Estimates from a network trained on simulations for known or invented materials (not first-principles results).

## BeSc₆Y₃Se₃Br₁₃ in I4̄m2
ML-r2SCAN+rVV10 results
predicted band-gap energy: 0.00 eV

## NpAl₂Li₂O₆ in C2/m
ML-r2SCAN+U results
hole effective mass: 26.4 m_e

## Ca₃B₂As₄ in P2₁/m
ML-r2SCAN+rVV10 results
K_0: 51.1 GPa

## Zr₃PN in Cmcm
ML-DFT-r2SCAN results
formation energy from the elements: -1.54 eV per atom